Properties predicted by machine learning for possibly hypothetical materials (not first-principles results).

SnPtMg<sub>4</sub> [Immm, no. 71], (011) surface plane; ML-r2SCAN; r²SCAN adsorption energy of H -0.3 eV